Machine-learning estimates for possibly hypothetical materials (not calculations).

Calculations on a-HfAlSiZrOxNy (Hf:Al:Si:Zr = 44:29:17:10, O:N = 60:40) with ML-r2SCAN+rVV10 (remark: a learned potential made the glass) yield a Young's modulus of 159 GPa.

With ML-r2SCAN+rVV10, we obtain for a-Ti0.42C0.52N0.06 (2.450 g/cc) (remark: a learned potential made the glass) a Young's modulus of 243 GPa.

Calculations on a-As0.41Se0.28S0.31 with ML-r2SCAN+rVV10 (remark: a learned potential made the glass) yield a Young's modulus of 14.7 GPa.

Calculations on Fe0.86B0.09C0.05 metallic glass with ML-r2SCAN meta-GGA (remark: a learned potential made the glass; the modulus is about 15% above a fully relaxed glass's) yield a Young's modulus of 159 GPa.

With ML-r2SCAN+rVV10, we obtain for a-Ga0.94Zn0.06O1.47 (remark: a learned potential made the glass) a Young's modulus of 115 GPa.

Calculations on a-C-Si-H (32 at.% Si and 10 at.% H, balance C, 2.535 g/cc) with ML-r2SCAN+rVV10 (remark: a learned potential made the glass) yield a Young's modulus of 227 GPa.

With ML-r2SCAN+rVV10, we obtain for a-Zn0.05Ge0.35Si0.38S0.22 (remark: a learned potential made the glass) a Young's modulus of 79 GPa.

With ML-r2SCAN+rVV10, we obtain for a-TaScAlOxNy (Ta:Sc:Al = 56:38:6, O:N = 89:11) (remark: a learned potential made the glass) a Young's modulus of 121 GPa.

With ML-r2SCAN+rVV10, we obtain for a-Ti0.95H0.05 (3.457 g/cc) (remark: a learned potential made the glass) a Young's modulus of 221 GPa.

Calculations on a-TiAlOxNy (Ti:Al = 92:8, O:N = 44:56) with ML-r2SCAN+rVV10 (remark: a learned potential made the glass) yield a Young's modulus of 165 GPa.

Calculations on a-Ti0.46Al0.37Si0.17O1.815 with ML-r2SCAN+rVV10 (remark: a learned potential made the glass) yield a Young's modulus of 119 GPa.

Calculations on Fe0.72Ni0.13Zr0.09Y0.06 metallic glass with ML-r2SCAN meta-GGA (remark: a learned potential made the glass; the modulus is about 15% above a fully relaxed glass's) yield a Young's modulus of 116 GPa.

Calculations on amorphous Ge47Sb27Se26 with ML-r2SCAN+rVV10 (remark: a learned potential made the glass) yield a Young's modulus of 40.9 GPa.

Calculations on Fe0.78W0.07B0.15 metallic glass with ML-r2SCAN meta-GGA (remark: a learned potential made the glass; the modulus is about 15% above a fully relaxed glass's) yield a Young's modulus of 168 GPa.

With ML-r2SCAN+rVV10, we obtain for a-AlBOxNy (Al:B = 80:20, O:N = 94:6) (remark: a learned potential made the glass) a Young's modulus of 146 GPa.

Calculations on a-Zr0.82Sr0.18O1.82 with ML-r2SCAN+rVV10 (remark: a learned potential made the glass) yield a Young's modulus of 117 GPa.

With ML-r2SCAN+rVV10, we obtain for a-Zr0.44Al0.32Hf0.24O1.84 (remark: a learned potential made the glass) a Young's modulus of 146 GPa.

Calculations on a-Hf0.42C0.41N0.12O0.05 (2.547 g/cc) with ML-r2SCAN+rVV10 (remark: a learned potential made the glass) yield a Young's modulus of 225 GPa.

Calculations on Ti0.57Cu0.23Zn0.2 metallic glass with ML-r2SCAN meta-GGA (remark: a learned potential made the glass; the modulus is about 15% above a fully relaxed glass's) yield a Young's modulus of 96 GPa.

Calculations on a-Hf0.72Zn0.24Ga0.04O1.74 with ML-r2SCAN+rVV10 (remark: a learned potential made the glass) yield a Young's modulus of 136 GPa.

Calculations on Ti0.64Fe0.18W0.1Ta0.08 metallic glass with ML-r2SCAN meta-GGA (remark: a learned potential made the glass; the modulus is about 15% above a fully relaxed glass's) yield a Young's modulus of 99 GPa.

With ML-r2SCAN+rVV10, we obtain for a-Ti0.39Ga0.3Si0.31O1.85 (remark: a learned potential made the glass) a Young's modulus of 86 GPa.

Calculations on a-C (2.352 g/cc) with ML-r2SCAN+rVV10 (remark: a learned potential made the glass) yield a Young's modulus of 306 GPa.

With ML-r2SCAN+rVV10, we obtain for a-Si0.36Na0.33Al0.31O1.35 (remark: a learned potential made the glass) a Young's modulus of 64 GPa.